| compound | space group | theory | estimated E_gap [eV] |
|---|---|---|---|
| HgZn3TeSe3 | R3m | ML-DFT-HSE06 | 1.16 |
| NaTlSeO3 | I41/acd | ML-DFT-HSE06 | 3.90 |
| Zr6Mn3Zn2Cu13Ge16 | P-62m | ML-DFT-HSE06 | 0.00 |
| ordered ZnSe0.2Te0.8 | I-4m2, tetragonal | ML-DD-r2SCANH with spin-orbit coupling | 2.15 |